# Surrogate-model predictions for known or invented materials (not calculations)

Calculations on the (111̄) facet of monoclinic MgIn₄Se₇ (C2, #5) with ML-DFT-r2SCAN yield a surface energy σ of 0.44 J/m². With ML-DFT-r2SCAN, we obtain for orthorhombic Zn₃NF₃ (Pnma, #62) an ε_∞ of 3.13.